Values estimated by a neural network for possibly hypothetical materials

Q: What does ML-r2SCAN+U give for UMoO5(010) surface (Pcca, orthorhombic) (from the bulk band edges)?
A: The ionisation energy is 6.30 eV.

Q: What does ML-HSE06 give for Li3CaYSiN4(20-1) surface (C2/m, monoclinic) (from the bulk band edges)?
A: The ionisation energy is 3.50 eV.